Estimated by a model fitted to DFT

- P21/m ZrS3(001) on F-43m AlSb(110): ML-estimated r2SCAN+rVV10 work of separation W_sep 0.4 J/m2